Machine-learning estimates, not calculations

Within surrogate HSE, As on Si's site next to Cl on Si's site in 4H-SiC (P63mc) is found to have an Eb (positive if bound) for Fermi level in the middle of the gap of 0 eV.
Within ML-estimated HSE, the selenium-zirconium pair (Se_{N}–Zr_{Si}) in β-Si₃N₄ (P6₃/m) is found to have an Eb (positive if bound) for Fermi level in the middle of the gap of 0.04 eV.